## KCl(110)/Ca4As2O(101)
ML-r²SCAN+rVV10 results
interface dipole potential step ΔV: -0.50 eV

## BaSe3(001)/CsCl(100) (Fm-3m)
ML-r²SCAN+rVV10 results
interface dipole potential step ΔV: 0.40 eV

## BaF2(111)/rhombohedral Al2O3(0001), coincidence cell 2
ML-r²SCAN+rVV10 results
interface dipole potential step ΔV: -0.76 eV

## KF(100)/AgCoO2(0001)
ML-r²SCAN+rVV10 results
interface dipole potential step ΔV: -1.84 eV

## monoclinic HfZrO4(001) [ferroelectric hafnia (100)]/Ca4P2O(110)
ML-r²SCAN+rVV10 results
interface dipole potential step ΔV: 1.66 eV

## TaRu(110)/SnTe(110)
ML-r²SCAN+rVV10 results
interface dipole potential step ΔV: 0.28 eV

## R-3m Sb(0001) on F-43m AlAs(110)
ML-r²SCAN+rVV10 results
interface dipole potential step ΔV: -0.37 eV

## P4/mmm TiAlN2(001) [rock salt (100)] on R-3c AlF3(01-12)
ML-r²SCAN+rVV10 results
interface dipole potential step ΔV: -2.99 eV

## TlAgTe(100)/SrBi2Ta2O9(100)
ML-r²SCAN+rVV10 results
interface dipole potential step ΔV: -1.25 eV

## Ni3P(101)/Sb2Te3(0001)
ML-r²SCAN+rVV10 results
interface dipole potential step ΔV: 0.43 eV

## Sb2S3(100)/hexagonal MoTe2(0001)
ML-r²SCAN+rVV10 results
interface dipole potential step ΔV: 0.04 eV

## Au(111)/CaTe(100)
ML-r²SCAN+rVV10 results
interface dipole potential step ΔV: 1.61 eV

## Na(100)/GaF3(10-14)
ML-r²SCAN+rVV10 results
interface dipole potential step ΔV: -3.64 eV

## P212121 BaGeO3(001) on P4mm BaTiO3(100), fit 2
ML-r²SCAN+rVV10 results
interface dipole potential step ΔV: -2.01 eV

## Sr3P4(110)/InN(11-20)
ML-r²SCAN+rVV10 results
interface dipole potential step ΔV: -1.11 eV

## TaRu(110)/Ba3P2O8(0001)
ML-r²SCAN+rVV10 results
interface dipole potential step ΔV: 4.11 eV

## BeS(110)/CdP2(100)
ML-r²SCAN+rVV10 results
interface dipole potential step ΔV: 0.46 eV

## Au(100)/SrTiO3(100), coincidence cell 3
ML-r²SCAN+rVV10 results
interface dipole potential step ΔV: 0.89 eV

## C2/c Nb2O5(100) on Fm-3m LaP(100)
ML-r²SCAN+rVV10 results
interface dipole potential step ΔV: 1.33 eV

## CoGa3(001)/MgO(100)
ML-r²SCAN+rVV10 results
interface dipole potential step ΔV: 1.76 eV

## Pr2O2S(0001)/NaInSe2(10-14)
ML-r²SCAN+rVV10 results
interface dipole potential step ΔV: -0.29 eV

## SrS(100)/InSb(110)
ML-r²SCAN+rVV10 results
interface dipole potential step ΔV: -1.09 eV

## TiW(110) [bcc (110)]/InF3(10-14)
ML-r²SCAN+rVV10 results
interface dipole potential step ΔV: -1.32 eV

## Fd-3m HfW2(110) on Pm-3m SrTiO3(100)
ML-r²SCAN+rVV10 results
interface dipole potential step ΔV: -0.03 eV

## GaSb(110)/HfO2(010) (Pbca)
ML-r²SCAN+rVV10 results
interface dipole potential step ΔV: 0.14 eV

## F-43m HfPdSn(110) on P4/nmm SmSF(001)
ML-r²SCAN+rVV10 results
interface dipole potential step ΔV: -0.38 eV

## Sb2Te(0001)/K3P(10-10)
ML-r²SCAN+rVV10 results
interface dipole potential step ΔV: 2.47 eV

## C2/c Ba2ZnO3(001) on P-6m2 InSe(0001)
ML-r²SCAN+rVV10 results
interface dipole potential step ΔV: -0.63 eV

## Rb2ZnCl4(001)/YCuO2(11-20)
ML-r²SCAN+rVV10 results
interface dipole potential step ΔV: -0.27 eV

## Pt(100)/Mg2Sn(111), coincidence cell 2
ML-r²SCAN+rVV10 results
interface dipole potential step ΔV: 2.67 eV

## hexagonal CdSe(11-20)/GeS(001)
ML-r²SCAN+rVV10 results
interface dipole potential step ΔV: 0.17 eV

## R-3c Al2O3(0001) on Pnma LaScO3(100), fit 4
ML-r²SCAN+rVV10 results
interface dipole potential step ΔV: 0.17 eV